ML estimates for materials that may not exist:

the hexagonal Ti$_{10}$Ni$_3$Sb$_3$(10$\bar{1}$0) surface (space group #189) was studied in ML-DFT-r2SCAN, where its workfunction equals 4.31 eV.

Within an ML model of a dielectric-dependent hybrid+SOC, the junction between K$_x$Ag$_{1-x}$NbO$_3$ (x = 0.5) and La$_x$Y$_{1-x}$LuO$_3$ (x = 0.5) grown on Ca$_{0.5}$Pb$_{0.5}$HfO$_3$(001) (remark: this method failed a lab check) is found to have a ΔE$_c$ (second layer relative to the first layer) of 3.85 eV.

the tetragonal Li$_2$MgSnS$_4$(212) surface (space group #111) (from the bulk band edges) was studied in ML-DFT-r2SCAN, where its valence band maximum below the vacuum level equals 6.39 eV.

rhombohedral LiSn$_3$ (space group #166) was studied in ML-DFT-HSE06, where its predicted band gap equals 0.00 eV.

tetragonal Li$_3$TaTi$_6$MnN$_5$ (space group #129) was studied in ML-r²SCAN, quasi-harmonic to first order, where its average linear CTE at 300 K (r2SCAN) equals 9.6 ppm/K.

orthorhombic SrPb$_2$Bi$_2$ (space group #63) was studied in ML-r²SCAN+rVV10, where its predicted band gap equals 0.00 eV.

A neutral O vacancy in rhombohedral InGaO$_3$ (space group #160) (O-rich chemical potentials) was studied in ML-DFT-r2SCAN, where its formation energy equals 4.25 eV.

Within ML-r²SCAN+rVV10, PtSe$_2$ monolayer/TiN(100) is found to have an unrelaxed work of adhesion of 1.02 J/m^2.

Cl on O's site in Mg3ZnO4 (space group P-43m) was studied in ML-r²SCAN with HSE06 band edges (remark: further charges may be stable), where its (+1/0) level relative to the valence band maximum equals 4.30 eV.

Within ML-r²SCAN+rVV10 with HSE06 band edges, a P vacancy in monoclinic Ca$_2$Mg$_2$P$_3$ (space group #12) (Δμ at the growth limit of lowest defect ΔH$_f$) (remark: further charges may be stable) is found to have a formation energy with the Fermi level at midgap of 0.97 eV.

Within ML-r²SCAN+rVV10 on a learned potential's paths, S vacancy hopping in monoclinic BaYCuS$_3$ (space group #11) (ion charge: -2, path: the easiest) is found to have an activation barrier for hopping of 1.27 eV.

Na at the Sr position in hexagonal SrAgP (space group #194) (Δμ at the growth limit of lowest defect ΔH$_f$) was studied in ML-r²SCAN with HSE06 band edges (remark: further charges may be stable), where its formation energy with the Fermi level at midgap equals -0.36 eV.

the junction between In$_x$Ga$_{1-x}$Sb (x = 0.125) and GaSb grown on In$_{0.375}$Al$_{0.625}$As(001) was studied in ML-HSE06+SOC (remark: this method failed a lab check), where its ΔE$_c$ (second layer relative to the first layer) equals 0.11 eV.

Within ML-DFT-r2SCAN, InGaSiSe4 (space group I-4) is found to have a bulk modulus B$_0$ of 23.2 GPa.

triclinic Cs$_2$Sr$_3$Li$_4$Ge$_3$S$_{12}$ (space group #2) was studied in ML-DFT-r2SCAN, where its r2SCAN high-frequency relative permittivity equals 4.12.

amorphous Co$_{0.72}$P$_{0.16}$Hf$_{0.12}$ was studied in ML-DFT-r2SCAN (remark: a learned potential made the glass), where its formation energy E$_f$ equals -0.22 eV atom⁻¹.